Properties predicted by machine learning (not simulated directly)

Calculations on Al (111) on top of LiYF4 (101) with ML-r2SCAN+rVV10 (remark: this method failed a lab check) yield a reversible work per unit area to separate the interface into two free surfaces of 0.36 J/m2.
Calculations on Mn2CoAu (P4/mmm, #123) with ML-DFT-r2SCAN yield an estimated energy gap of 0.00 eV.